Estimated by a model fitted to DFT

1. Fm-3m TiC(100) on a Fm-3m PaN(100) substrate: estimated r2SCAN+rVV10 work of separation W_sep 2.52 J/m²
2. Pm-3m YZn(100) on P42/mnm MoO2(001): estimated r2SCAN+rVV10 work of separation W_sep 3.91 J/m²
3. P-62m Pt2Ge(11-21) on a Pm-3m ScAl3(111) substrate: estimated r2SCAN+rVV10 work of separation W_sep 3.43 J/m²
4. P6_3/mmc Ti(0001) on a P2_13 CoSi(111) substrate: estimated r2SCAN+rVV10 work of separation W_sep 5.04 J/m²
5. Ca(111) deposited on ReB2(11−20): estimated r2SCAN+rVV10 (remark: this method has passed no lab check, and failed one on pairs that react) work of separation W_sep 2.98 J/m²
6. P63/mmc Nb2AlC(0001) on I4/mmm TiAl3(112): estimated r2SCAN+rVV10 work of separation W_sep 4.23 J/m²
7. Pnma NaMgF3(001) on a Pnma LaGaO3(100) substrate: estimated r2SCAN+rVV10 work of separation W_sep 2.05 J/m²
8. C2/m CuAl(001) on a R-3m NaLuS2(10-14) substrate: estimated r2SCAN+rVV10 (remark: this method failed a lab check: work of separation) work of separation W_sep 1.01 J/m²
9. Pm-3m Ba3SnO(100) on a Pnma Ru4Si3(010) substrate: estimated r2SCAN+rVV10 work of separation W_sep 1.85 J/m²
10. Cmce CoGe2(110) on a Pm-3m CoAl(110) substrate: estimated r2SCAN+rVV10 work of separation W_sep 3.38 J/m²
11. P6_3/mmc ZrNi3(10-10) on a P6_3/mmc SrAgP(0001) substrate: estimated r2SCAN+rVV10 (remark: this method failed a lab check: work of separation) work of separation W_sep 2.41 J/m²
12. Pmn2_1 Cu2CdGeS4(010) on a P6_3/mmc WS2(0001) substrate: estimated r2SCAN+rVV10 work of separation W_sep 0.24 J/m²
13. Fm-3m Al(111) on a P4_2/mnm NiF2(100) substrate: estimated r2SCAN+rVV10 (remark: this method failed a lab check: work of separation) work of separation W_sep 0.57 J/m²
14. Al(001) deposited on NaF(001): estimated r2SCAN+rVV10 (remark: this method failed a lab check: a work of adhesion's change between two substrates) work of separation W_sep 0.28 J/m²
15. I4_1/amd ScVO4(101) on a F-43m CdTe(110) substrate: estimated r2SCAN+rVV10 work of separation W_sep 0.41 J/m²
16. Pnma ZrPtGe(100) on P21/m HfS3(001): estimated r2SCAN+rVV10 (remark: this method failed a lab check: work of separation) work of separation W_sep 2.84 J/m²